# Learned estimates of DFT results for known or invented materials (not simulated directly)

Q: What does ML-r2SCAN+U+rVV10 give for K14Ni7Te2SO17 (Pc)?
A: The highest phonon frequency is 753 cm-1.